| Compound | Space group | Case | Functional | Remark | Result |
|---|---|---|---|---|---|
| MnAl3ZnAu | C2/m | - | ML-PBEsol + spin-orbit coupling | - | room-temperature resistivity 35 micro-ohm cm |
| amorphous SiO2-Bi2O3-Y2O3 (molar ratio 70.1:18.8:11) | - | - | ML-r²SCAN with HSE06's shift | a learned potential made the glass; this method failed a lab check | estimated Tauc band gap 4.4 eV |
| triclinic Hg7Zn8SnS16 | P1 | - | ML-r²SCAN | - | bulk modulus B0 61 GPa |
| Ga(OH)2At·2H2O | C2/c | - | ML-r²SCAN+rVV10 | - | effective mass of holes 8 mₑ |
| monoclinic LiSi2BO6 | C2 | B vacancy migration, ion charge: 2, path: the easiest | ML-r²SCAN on a learned potential's paths | - | migration energy barrier 2.2 eV |
| triclinic Sr3PbI8 | P-1 | - | ML-r²SCAN | - | bulk modulus B0 12 GPa |
| monoclinic Sc2Si2O7 (011) | P21/c | from the bulk band edges | ML-r²SCAN | - | valence band maximum below the vacuum level 7.3 eV |
| monoclinic Rb3AgOF2 | P21/c | F(i) diffusion, ion charge: -1, path: the easiest | ML-HSE06 on a learned potential's paths | - | migration energy barrier 0.4 eV |